Estimates, from a fitted model

Columns: ML-estimated bulk modulus [GPa]; ML-estimated Debye θ [K]; ML-estimated atomic volume [Å³]
Bi0.4Ir1.6Te2SeO10 is 53, 249, 14.47
Zr₂GaNaO₆ is 147, 539, 11.98
CoRe₂Zr₄ is 155, 249, 18.62
Ag₀.₉₅Cu₀.₀₅P₂ is 67, 289, 18.89
CuTiO₃ is 90, 451, 10.98
ScNb₂C is 150, 393, 15.89
TaYNi₂O₆ is 179, 498, 11.10
sodium tetrachloromercurate(II) is 21.0, 167, 25.3
Mn₂CoSi is 196, 521, 11.43
Sn5C4O is 106, 328, 16.17
nickel dihydride is 144, 589, 5.85
Sb₁₄PdBr₁₆ is 18.5, 138, 32.8
Fe₃Mg (Pnma, orthorhombic) is 103, 392, 13.64
Sr₂As₀.₀₂V₀.₉₈O₄ is 134, 483, 13.22
Fe₄Zn₂TaBa₂N₇ is 115, 382, 14.01
CaReH9 is 29.4, 371, 9.06
Ag₂Tl₂Ce₉Sb₃S₂₃ is 56, 242, 23.9
InRhMn is 112, 271, 16.55
AlV₄N₃ is 232, 674, 10.10
NiSiO₄ is 56, 514, 11.52
SrCuC₂N₄ is 43.7, 293, 14.56
NiTiAs is 151, 385, 13.70
SnZrS₄ (Pbcn, orthorhombic) is 37.7, 255, 22.8
InAg₀.₉Pt₂.₁ (P6₃/mmc, hexagonal) is 172, 247, 16.42